Estimates from a network trained on simulations (not first-principles results).

formula, space group, method, bulk elastic modulus [GPa]
monoclinic SbNi3Si2, "C2/m, monoclinic", ML-DFT-r2SCAN, 148